Estimated by a model fitted to DFT

estimated r²SCAN+rVV10 run on orthorhombic PtSi(101) on cubic Li(111) finished: interface separation energy = 2.6 J/m²
estimated r²SCAN+rVV10 run on tetragonal MnPt(110) on tetragonal Ta2Ni(211) finished: interface separation energy = 4.6 J/m²